Rough figures, taken from calculations and perturbed at random.

Checked the approximate r2SCAN meta-GGA diffusion barrier in the (1 0 0) plane (upper limit) for Co_i diffusion in β-Ga2O3 (3+ charge state) (remark: r2SCAN's barrier changed by -0.31 eV from the smaller supercell to the larger, so it may not be converged in the cell's size; At the highest saddle the closed shell isn't the lowest electronic state; If the spin changes on the way, to 4 unpaired electrons, the barrier in r2SCAN in the smaller cell could be as low as 1.05 eV; In r2SCAN, in the smaller cell, this record's own spin lies at only 0.96 eV at the highest saddle of the path with 4 unpaired electrons; If the spin changes on the way, to 2 unpaired electrons, the barrier in r2SCAN could be as low as 0.83 eV; If the spin changes on the way, to 2 unpaired electrons, the barrier in HSE06 could be as low as 0.78 eV; In r2SCAN, in the smaller cell, this record's own spin lies at only 0.80 eV at the highest saddle of the path with 2 unpaired electrons) and got 2.92 eV.
Method: approximate r2SCAN meta-GGA; property: (0/-2) defect level above the top of the valence band; structure: a nearest-neighbor Ge_Zr–Sr_Zr pair in monoclinic ZrO2 (remark: the host may rearrange around Ge_Zr–Sr_Zr(0)); value: 0.6 eV.
Q: What is the approximate r2SCAN meta-GGA grain boundary segregation energy per defect for a Σ27(552) grain boundary in Mo with C at interstitial site 1? A: -1.93 eV.
Next is an interstitial hydrogen impurity at the film-substrate interface of Si0.5Ge0.5 on Si(111) (1.95×10¹⁴ per cm²) (remark: the alloy is an ordered stand-in), where approximate HSE06 hybrid DFT puts the solute partitioning energy from silicon into Si0.5Ge0.5 at about 0.1 eV.
For 1L-tin disulfide/1L-ZrSSe (remark: this method failed a lab check: barrier for holes), the approximate r²SCAN+rVV10 with HSE06 band edges band offset VBM(ZrSSe) − VBM(SnS2) is 1.0 eV.
For the migration barrier along [1 0 0] of Mo_i diffusion in rutile SnO2 (3+ charge state, unpaired electrons: 3) (remark: At the lowest form or the saddle a carrier is only weakly bound, and spreads over much of the supercell; If the spin changes on the way, to 1 unpaired electrons, the barrier in r2SCAN could be as low as 1.38 eV; If the spin changes on the way, to 1 unpaired electrons, the barrier in HSE06 could be as low as 1.51 eV), approximate r2SCAN meta-GGA yields 1.43 eV.
Checked the approximate HSE06 hybrid DFT pairing energy for neutral defects (> 0 is attractive) for a nearest-neighbor In_Ga–H_i pair in wurtzite GaN and got 0.61 eV.
The approximate HSE06 hybrid DFT pairing energy for (F_O-N_O)′′ from F_O′ + N_O′ (> 0 is attractive) for a nearest-neighbor F_O–N_O pair in hexagonal La2O3 is -0.1 eV.
In the approximate r²SCAN+rVV10 with HSE06 band edges description of tetragonal Zr2Ni(101) on an orthorhombic yttrium fluoride (010) substrate (remark: this method failed a lab check: a barrier's change between two metals on one substrate), the n-type Schottky barrier height is about 2.66 eV.
For Al0.5Ga0.5As on (001) GaAs with P substitution for As at the interface (1.56×10¹⁴ per cm²), the interface segregation energy with respect to a bulk-like site in GaAs expected from approximate HSE06 hybrid DFT is -0.09 eV.
We report the approximate r²SCAN+rVV10 with HSE06 band edges band offset CBM(PbS) − CBM(BiS2) for Fm-3m PbS(100) on C2/m BiS2(10-1) as -0.55 eV.
In the case of a nearest-neighbor N_O–Sr_La pair in rhombohedral perovskite LaAlO3, the lowest energy found at a separation of 4.56 Å relative to the nearest-neighbor pair (charge state -2) from approximate r2SCAN meta-GGA is about 0.12 eV.
The approximate r²SCAN (Ansatz, relaxing) result for the grain boundary segregation energy per defect of the C-segregated Σ11(113) GB of Cu (2× cell, interstitial position 1) is -1.5 eV.
The approximate r2SCAN meta-GGA number for the free energy change per solute atom on segregation from the bulk to grain boundaries of Ni in Ti at 550 K is about -0.56 eV.
The value we adopt for the approximate r²SCAN+rVV10 with HSE06 band edges band offset VBM(MoTeS) − VBM(PdSe2) of 1L-palladium diselenide/1L-MoTeS (remark: this method failed a lab check: barrier for holes) is -0.40 eV.
For a tetragonal sodium octafluoroprotactinate(V) (001)/orthorhombic molybdenum trioxide (100) stack, the approximate r²SCAN+rVV10 with HSE06 band edges band offset VBM(Na3PaF8) − VBM(MoO3) is about 1.49 eV.
